Nb3SeBr7 (P3m1, No. 156) was studied in ML-r²SCAN+rVV10, where its estimated band gap equals 0.89 eV. A (010)-oriented surface of HfPbO4 (Pban, No. 50) was studied in ML-r²SCAN, where its ionization potential equals 7.47 eV. A Fe atom occupying a Nb lattice site in Cu3NbTe4 (P-43m, No. 215) was studied in ML-HSE (remark: further charges may be stable), where its transition level above valence band (0/-1) equals 0.44 eV. Within ML-r²SCAN+rVV10 with HSE06 band edges, P4/nmm HfSiS(001) on F-43m ZnS(110), fit 3 (remark: this method failed a lab check) is found to have an electron barrier of 1.43 eV. Within ML-r²SCAN+rVV10 with HSE06 band edges, zircon-type NbBO4 (100) on a cubic La2Hf2O7 (110) substrate is found to have a valence offset (film less substrate) of -0.72 eV. A S atom occupying a F lattice site in AgAuF4 (I4/mcm, No. 140) was studied in ML-r²SCAN with HSE06 band edges (remark: further charges may be stable), where its transition level above valence band (0/-1) equals 1.89 eV. the InxGa1−xAs (x = 0.3125)/ZnS heterojunction, (001) orientation, at the in-plane lattice constant of GaP was studied in ML-HSE06 + SOC (remark: this method failed a lab check), where its hole barrier from the first layer into the second equals 1.87 eV. The (30-32) surface of NbRhZn (P-62m) was studied in ML-r²SCAN, where its work function equals 4.34 eV. Within ML-r²SCAN+rVV10, RuAl (110) on α-cristobalite-structured SiO2 (101) (remark: this method failed a lab check) is found to have a work of separation of 0.30 J/m². Within an ML model of a dielectric-dependent hybrid + SOC, the NaSbO3/Ba0.5Pb0.5Hf0.25Ge0.75O3 heterojunction, (001) orientation, at the in-plane lattice constant of SrTiO3 (remark: this method failed a lab check) is found to have an electron barrier from the first layer into the second of 1.41 eV. the GaAs1−xPx (x = 0.125)/In0.0625Ga0.9375As0.5P0.5 heterojunction, (110) orientation, at the in-plane lattice constant of AlAs0.5P0.5 was studied in ML-HSE06 + SOC (remark: this method failed a lab check), where its electron barrier from the first layer into the second equals 0.10 eV. A neutral Al vacancy in Ca4IrAl (F-43m) (Al-rich) was studied in ML-r²SCAN, where its formation energy equals 1.36 eV.